Q: What does ML-DFT-r2SCAN give for Y3AlV [Pm-3m]?
A: The plasma frequency ωp is 2.3 eV.

Task: estimate the ML-DFT-r2SCAN result for Sr3MgSi7Rh5 [No. 167].
Answer: plasma frequency ωp 2.9 eV